Estimates for ideal, clean interfaces

At the ML-predicted r²SCAN+rVV10 level, Fm-3m PbS(111) on P-3m1 Ge2Sb2Te5(0001) shows a work of separation (WoS) of 0.3 J m⁻².
According to ML-predicted r²SCAN+rVV10, tetragonal K2PtCl4(001) deposited on orthorhombic Si2CN4(100) has a work of separation (WoS) of 0.25 J m⁻².
According to ML-predicted r²SCAN+rVV10, F-43m ScNiSb(110) on I-42d CuGaS2(110) has a work of separation (WoS) of 1.36 J m⁻².
According to ML-predicted r²SCAN+rVV10, cubic LaMg(110) deposited on tetragonal Zr3Te(100) has a work of separation (WoS) of 2.06 J m⁻².